Values estimated by a neural network for known or invented materials

The point defect Al_{Mg} in magnesium mercury telluride (Mg2HgTe3) (space group Cc) was studied in ML-HSE06 (remark: further charges may be stable), where its E_c − ε(+/0) equals 0.0 eV.

Within ML-r2SCAN, Ta5V2BN3 (space group C2/m) is found to have an ε_2 at 1.5 eV excluding the intraband (Drude) term of 27.

Within ML-r2SCAN+SOC, samarium lutetium iron hydride (SmLu2Fe2H13) (space group Cmcm) is found to have a linear-in-k valence-band spin-splitting parameter of 0.000 eV Å.

Within ML-r2SCAN, aluminum palladium zinc germanide (Al2PdZn4Ge3) (space group P-4m2) is found to have a ratio of absorption cross-section to particle volume for a small sphere suspended in water at wavelengths of 700 to 1350 nm of 3.4 μm²/μm³.

ordered Mg0.25Cd0.75O (space group Pmn21) was studied in ML-r2SCAN, where its minimum lattice thermal conductivity equals 0.80 W/m-K.

ordered TiZn0.5Hg0.5CuAuS4 (space group P21) was studied in ML-r2SCAN, where its maximum effective transverse piezoelectric coefficient e_31,f equals 0.27 C/m².

Within ML-r2SCAN+rVV10 shifted to the HSE06 gap, C5H11N3S (space group P-3) is found to have a long-wavelength refractive index of 1.8.

calcium titanium nitride (CaTiN2) (space group Cmc21) was studied in ML-r2SCAN+rVV10, where its atomic volume equals 14 Å3/atom.